Estimated by a model fitted to DFT

Crystal  Method  Remark  Work of separation [J/m²]
SrTl (111) [Pm$\bar{3}$m] with a Pd (111) [Fm$\bar{3}$m] overlayer  estimated r2SCAN+rVV10  -  2.83
Fd-3m Bi2Ru2O7(100) on Fm-3m KI(100)  estimated r2SCAN+rVV10  this method failed a lab check: work of separation  0.59
CrB (021) [Cmcm] with a ScB$_{2}$ (0001) [P6/mmm] overlayer  estimated r2SCAN+rVV10  -  6.69
Im-3m Ta(100) on P4/mbm Nb3Si2(110)  estimated r2SCAN+rVV10  -  5.03